compound & space group & case & functional & surface formation energy [J m⁻²] \\
\hline
Sr2Ti6O11N2 & Cm, #8 & (101) surface plane & ML-r2SCAN & 0.98 \\